ML estimates for possibly hypothetical materials (not simulated directly):

Calculations on the (110) orthorhombic Sr₃CaRh surface in C222₁ with ML-r2SCAN+rVV10 yield a work function Φ of 2.61 eV.

With ML-r²SCAN, we obtain for amorphous Si83Ti17 oxide (remark: a learned potential made the glass) an ε(0) of 4.77.

Calculations on Na3CuSnS7 in P63 with ML-HSE yield a predicted band gap E_g of 2.37 eV.

With ML-r2SCAN+rVV10, we obtain for the (110) orthorhombic Ca₂SrSb₂ surface in Cmc2₁ (from the bulk band edges) a VBM depth below vacuum of 3.46 eV.

Calculations on a neutral Sc vacancy in ScGa3N4 in Pmn21 (Sc-rich) with ML-r²SCAN yield an E_f of 9.76 eV.

With an ML model of a dielectric-dependent hybrid + spin-orbit coupling, we obtain for NaSbO3/LaAl0.5Sc0.5O3 on SrTiO3(001) (remark: this method failed a lab check) a valence band offset ΔE_v (positive if lower in LaAl₀.₅Sc₀.₅O₃) of -0.77 eV.

Calculations on Be₃W on top of HfSiO₄ with ML-r²SCAN (remark: a learned potential made the glass; this method failed a lab check) yield an effective gate work function φ_m,eff of 4.01 eV.

With ML-r²SCAN, we obtain for a neutral Cd vacancy in CdGeS2 in I-42d (Cd-rich) an E_f of 1.85 eV.

With ML-r²SCAN, we obtain for the ZrN/AlGaAs₂ (001) interface an interfacial energy γ of 1.34 J/m^2.

Calculations on amorphous SiO2/HfO2 with an oxide layer of 50% Ac and 50% Tl, at 3.6×10¹⁴ cations/cm² with ML-r²SCAN (remark: a learned potential made the glass; this method failed a lab check; the HfO2 is largely crystalline) yield a gate threshold voltage shift of -0.909 V.

Calculations on tetragonal strontium molybdate (SrMoO₄) in I4₁/a with ML-r²SCAN yield an electron effective mass of 2.8 m₀.

Calculations on tetragonal MnRh₅P in P4/mmm with ML-r²SCAN yield a predicted band gap E_g of 0.00 eV.